* GaSb/CdMgSe (Cd fraction 0.3125) heterostructure on a (001) GaAs substrate: ML-HSE06 with spin–orbit coupling (remark: this method failed a lab check) ΔEv (GaSb relative to Cd₀.₃₁₂₅Mg₀.₆₈₇₅Se) 2.3 eV
* SiGe (Ge fraction 0.125)/In₀.₁₂₅Al₀.₇₅Ga₀.₁₂₅As₀.₆₂₅Sb₀.₃₇₅ heterostructure on a (110) Ge₀.₈₇₅Sn₀.₁₂₅ substrate: ML-HSE06 with spin–orbit coupling (remark: this method failed a lab check) ΔEv (Si₀.₈₇₅Ge₀.₁₂₅ relative to In₀.₁₂₅Al₀.₇₅Ga₀.₁₂₅As₀.₆₂₅Sb₀.₃₇₅) 0.0 eV
* In₀.₂₅Ga₀.₇₅As₀.₁₈₇₅P₀.₈₁₂₅/In₀.₃₁₂₅Al₀.₆₈₇₅As₀.₆₈₇₅P₀.₃₁₂₅ heterostructure on a (001) In₀.₃₇₅Ga₀.₆₂₅P substrate: ML-HSE06 with spin–orbit coupling (remark: this method failed a lab check) ΔEv (In₀.₂₅Ga₀.₇₅As₀.₁₈₇₅P₀.₈₁₂₅ relative to In₀.₃₁₂₅Al₀.₆₈₇₅As₀.₆₈₇₅P₀.₃₁₂₅) 0.0 eV
* SiGe (Ge fraction 0.9375)/Si₀.₃₄₃₇₅Ge₀.₆₂₅Sn₀.₀₃₁₂₅ heterostructure on a (110) Ge₀.₉₀₆₂₅Sn₀.₀₉₃₇₅ substrate: ML-HSE06 with spin–orbit coupling (remark: this method failed a lab check) ΔEv (Si₀.₀₆₂₅Ge₀.₉₃₇₅ relative to Si₀.₃₄₃₇₅Ge₀.₆₂₅Sn₀.₀₃₁₂₅) 0.1 eV
* Al₀.₃₁₂₅Ga₀.₆₈₇₅As₀.₆₈₇₅P₀.₃₁₂₅/InGaP (In fraction 0.375) heterostructure on a (001) InP substrate: ML-HSE06 with spin–orbit coupling (remark: this method failed a lab check) ΔEv (Al₀.₃₁₂₅Ga₀.₆₈₇₅As₀.₆₈₇₅P₀.₃₁₂₅ relative to In₀.₃₇₅Ga₀.₆₂₅P) 0.1 eV
* ZnS0.9375Te0.0625/In0.125Al0.5625Ga0.3125As0.5P0.5 on In0.3125Ga0.6875P(110): ML-HSE06 with spin–orbit coupling (remark: this method failed a lab check) ΔEv (ZnS₀.₉₃₇₅Te₀.₀₆₂₅ relative to In₀.₁₂₅Al₀.₅₆₂₅Ga₀.₃₁₂₅As₀.₅P₀.₅) -0.7 eV
* AlGaN (Al fraction 0.1875)/InAlN (In fraction 0.0625) heterostructure on a (101̄0) GaN substrate: ML-HSE06 with spin–orbit coupling (remark: this method failed a lab check) ΔEv (Al₀.₁₈₇₅Ga₀.₈₁₂₅N relative to In₀.₀₆₂₅Al₀.₉₃₇₅N) 0.4 eV
* Al0.3125Ga0.6875As0.875Sb0.125/In0.125Ga0.875As0.75Sb0.25 on AlP(001): ML-HSE06 with spin–orbit coupling (remark: this method failed a lab check) ΔEv (Al₀.₃₁₂₅Ga₀.₆₈₇₅As₀.₈₇₅Sb₀.₁₂₅ relative to In₀.₁₂₅Ga₀.₈₇₅As₀.₇₅Sb₀.₂₅) -0.4 eV
* Ge/Si0.9375Ge0.0625 on GaAs(001): ML-HSE06 with spin–orbit coupling (remark: this method failed a lab check) ΔEv (Ge relative to Si₀.₉₃₇₅Ge₀.₀₆₂₅) 0.6 eV
* AlGaN (Al fraction 0.3125)/In₀.₁₂₅Al₀.₅Ga₀.₃₇₅N heterostructure on a (0001) GaN substrate: ML-HSE06 with spin–orbit coupling (remark: this method failed a lab check) ΔEv (Al₀.₃₁₂₅Ga₀.₆₈₇₅N relative to In₀.₁₂₅Al₀.₅Ga₀.₃₇₅N) 0.0 eV
* GaAsSb (Sb fraction 0.5)/In₀.₁₈₇₅Al₀.₈₁₂₅As₀.₂₅Sb₀.₇₅ heterostructure on a (110) GaSb substrate: ML-HSE06 with spin–orbit coupling (remark: this method failed a lab check) ΔEv (GaAs₀.₅Sb₀.₅ relative to In₀.₁₈₇₅Al₀.₈₁₂₅As₀.₂₅Sb₀.₇₅) 0.3 eV
* InGaAs (In fraction 0.125)/In₀.₀₆₂₅Al₀.₄₃₇₅Ga₀.₅As heterostructure on a (001) Al₀.₅₆₂₅In₀.₄₃₇₅P substrate: ML-HSE06 with spin–orbit coupling (remark: this method failed a lab check) ΔEv (In₀.₁₂₅Ga₀.₈₇₅As relative to In₀.₀₆₂₅Al₀.₄₃₇₅Ga₀.₅As) 0.3 eV
* CdS₀.₂₅Se₀.₄₃₇₅Te₀.₃₁₂₅/In₀.₁₈₇₅Al₀.₅₆₂₅Ga₀.₂₅As₀.₅₆₂₅Sb₀.₄₃₇₅ heterostructure on a (001) GaAs substrate: ML-HSE06 with spin–orbit coupling (remark: this method failed a lab check) ΔEv (CdS₀.₂₅Se₀.₄₃₇₅Te₀.₃₁₂₅ relative to In₀.₁₈₇₅Al₀.₅₆₂₅Ga₀.₂₅As₀.₅₆₂₅Sb₀.₄₃₇₅) -0.6 eV
* Ge/ZnS0.3125Se0.5Te0.1875 on AlAs(001): ML-HSE06 with spin–orbit coupling (remark: this method failed a lab check) ΔEv (Ge relative to ZnS₀.₃₁₂₅Se₀.₅Te₀.₁₈₇₅) 1.3 eV
* Al₀.₈₇₅Ga₀.₁₂₅As₀.₃₇₅Sb₀.₆₂₅/In₀.₁₂₅Al₀.₈₇₅As₀.₄₃₇₅Sb₀.₅₆₂₅ heterostructure on a (001) GaAs substrate: ML-HSE06 with spin–orbit coupling (remark: this method failed a lab check) ΔEv (Al₀.₈₇₅Ga₀.₁₂₅As₀.₃₇₅Sb₀.₆₂₅ relative to In₀.₁₂₅Al₀.₈₇₅As₀.₄₃₇₅Sb₀.₅₆₂₅) 0.0 eV
* InAlAs (In fraction 0.3125)/In₀.₂₅Al₀.₇₅As₀.₅Sb₀.₅ heterostructure on a (001) InP substrate: ML-HSE06 with spin–orbit coupling (remark: this method failed a lab check) ΔEv (In₀.₃₁₂₅Al₀.₆₈₇₅As relative to In₀.₂₅Al₀.₇₅As₀.₅Sb₀.₅) -0.5 eV
* SiGe (Ge fraction 0.25)/SiSn (Sn fraction 0.125) heterostructure on a (001) Ge₀.₉₀₆₂₅Sn₀.₀₉₃₇₅ substrate: ML-HSE06 with spin–orbit coupling (remark: this method failed a lab check) ΔEv (Si₀.₇₅Ge₀.₂₅ relative to Si₀.₈₇₅Sn₀.₁₂₅) 0.0 eV
* In₀.₃₁₂₅Ga₀.₆₈₇₅As₀.₅₆₂₅P₀.₄₃₇₅/GaPSb (Sb fraction 0.0625) heterostructure on a (001) In₀.₂₅Ga₀.₇₅As substrate: ML-HSE06 with spin–orbit coupling (remark: this method failed a lab check) ΔEv (In₀.₃₁₂₅Ga₀.₆₈₇₅As₀.₅₆₂₅P₀.₄₃₇₅ relative to GaP₀.₉₃₇₅Sb₀.₀₆₂₅) -0.1 eV
* InGaN (In fraction 0.25)/CdZnO (Cd fraction 0.0625) heterostructure on a (101̄0) Cd₀.₁₂₅Zn₀.₈₇₅O substrate: ML-HSE06 with spin–orbit coupling (remark: this method failed a lab check) ΔEv (In₀.₂₅Ga₀.₇₅N relative to Cd₀.₀₆₂₅Zn₀.₉₃₇₅O) 0.1 eV
* Al₀.₁₂₅Ga₀.₈₇₅As₀.₂₅P₀.₇₅/GaAsP (P fraction 0.1875) heterostructure on a (001) InP substrate: ML-HSE06 with spin–orbit coupling (remark: this method failed a lab check) ΔEv (Al₀.₁₂₅Ga₀.₈₇₅As₀.₂₅P₀.₇₅ relative to GaAs₀.₈₁₂₅P₀.₁₈₇₅) -0.2 eV
* GeSn (Sn fraction 0.0625)/SiGe (Ge fraction 0.0625) heterostructure on a (001) Si substrate: ML-HSE06 with spin–orbit coupling (remark: this method failed a lab check) ΔEv (Ge₀.₉₃₇₅Sn₀.₀₆₂₅ relative to Si₀.₉₃₇₅Ge₀.₀₆₂₅) 1.1 eV
* In₀.₁₈₇₅Ga₀.₈₁₂₅As₀.₅P₀.₅/GaAsP (P fraction 0.5625) heterostructure on a (001) GaAs substrate: ML-HSE06 with spin–orbit coupling (remark: this method failed a lab check) ΔEv (In₀.₁₈₇₅Ga₀.₈₁₂₅As₀.₅P₀.₅ relative to GaAs₀.₄₃₇₅P₀.₅₆₂₅) 0.0 eV
* GeSn (Sn fraction 0.125)/SiGe (Ge fraction 0.03125) heterostructure on a (001) Ge substrate: ML-HSE06 with spin–orbit coupling (remark: this method failed a lab check) ΔEv (Ge₀.₈₇₅Sn₀.₁₂₅ relative to Si₀.₉₆₈₇₅Ge₀.₀₃₁₂₅) 0.8 eV
* In0.875Al0.125As/AlP on GaSb(001): ML-HSE06 with spin–orbit coupling (remark: this method failed a lab check) ΔEv (In₀.₈₇₅Al₀.₁₂₅As relative to AlP) 0.3 eV
* Zn₀.₇₅Mg₀.₂₅Se₀.₃₇₅Te₀.₆₂₅/InAs heterostructure on a (001) GaSb substrate: ML-HSE06 with spin–orbit coupling (remark: this method failed a lab check) ΔEv (Zn₀.₇₅Mg₀.₂₅Se₀.₃₇₅Te₀.₆₂₅ relative to InAs) -0.4 eV
* Si₀.₅Ge₀.₄₀₆₂₅Sn₀.₀₉₃₇₅/Al₀.₂₅Ga₀.₇₅As₀.₇₅Sb₀.₂₅ heterostructure on a (110) Ge substrate: ML-HSE06 with spin–orbit coupling (remark: this method failed a lab check) ΔEv (Si₀.₅Ge₀.₄₀₆₂₅Sn₀.₀₉₃₇₅ relative to Al₀.₂₅Ga₀.₇₅As₀.₇₅Sb₀.₂₅) 0.1 eV
* In0.125Ga0.875As0.625Sb0.375/Al0.6875Ga0.3125Sb on InP(001): ML-HSE06 with spin–orbit coupling (remark: this method failed a lab check) ΔEv (In₀.₁₂₅Ga₀.₈₇₅As₀.₆₂₅Sb₀.₃₇₅ relative to Al₀.₆₈₇₅Ga₀.₃₁₂₅Sb) -0.2 eV
* CdS₀.₀₆₂₅Se₀.₆₂₅Te₀.₃₁₂₅/CdSSe (Se fraction 0.125) heterostructure on a (001) InAs substrate: ML-HSE06 with spin–orbit coupling (remark: this method failed a lab check) ΔEv (CdS₀.₀₆₂₅Se₀.₆₂₅Te₀.₃₁₂₅ relative to CdS₀.₈₇₅Se₀.₁₂₅) 0.7 eV
* Ge/SiGe (Ge fraction 0.40625) heterostructure on a (110) Si₀.₇₅Ge₀.₂₅ substrate: ML-HSE06 with spin–orbit coupling (remark: this method failed a lab check) ΔEv (Ge relative to Si₀.₅₉₃₇₅Ge₀.₄₀₆₂₅) 0.6 eV
* InGaN (In fraction 0.125)/InAlN (In fraction 0.25) heterostructure on a (0001) In₀.₂₅Ga₀.₇₅N substrate: ML-HSE06 with spin–orbit coupling (remark: this method failed a lab check) ΔEv (In₀.₁₂₅Ga₀.₈₇₅N relative to In₀.₂₅Al₀.₇₅N) 0.3 eV
* In₀.₀₆₂₅Al₀.₉₃₇₅As₀.₅₆₂₅P₀.₄₃₇₅/SiGe (Ge fraction 0.8125) heterostructure on a (001) GaAs substrate: ML-HSE06 with spin–orbit coupling (remark: this method failed a lab check) ΔEv (In₀.₀₆₂₅Al₀.₉₃₇₅As₀.₅₆₂₅P₀.₄₃₇₅ relative to Si₀.₁₈₇₅Ge₀.₈₁₂₅) -1.2 eV
* Al0.25Ga0.75As/AlP on In0.3125Al0.6875P(001): ML-HSE06 with spin–orbit coupling (remark: this method failed a lab check) ΔEv (Al₀.₂₅Ga₀.₇₅As relative to AlP) 0.9 eV